Values estimated by a neural network for possibly hypothetical materials (not first-principles results)

| formula | theory | remark | work of adhesion (Wad) [J/m^2] |
|---|---|---|---|
| bilayer ErOBr | ML-r2SCAN+rVV10 | this method failed a lab check | 0.269 |
| BL HfTe | ML-r2SCAN+rVV10 | this method failed a lab check | 0.505 |
| BL CaHBr | ML-r2SCAN+rVV10 | this method failed a lab check | 0.278 |
| BL Hf₂PI₂ | ML-r2SCAN+rVV10 | this method failed a lab check | 0.298 |
| BL Na₂Ti(OH)₆ | ML-r2SCAN+rVV10 | this method failed a lab check | 0.490 |
| bilayer NiGa2S4 | ML-r2SCAN+rVV10 | this method failed a lab check | 0.271 |
| BL Nb₂PtS₆ | ML-r2SCAN+rVV10 | this method failed a lab check | 0.352 |
| bilayer SiP2S6 | ML-r2SCAN+rVV10 | this method failed a lab check | 0.259 |
| BL BaSbSe₃ | ML-r2SCAN+rVV10 | this method failed a lab check | 0.341 |
| BL CuAlSb₄ | ML-r2SCAN+rVV10 | this method failed a lab check | 0.337 |
| BL ZrGeTe₄ | ML-r2SCAN+rVV10 | this method failed a lab check | 0.347 |
| BL VAgP₂S₆ | ML-r2SCAN+rVV10 | this method failed a lab check | 0.249 |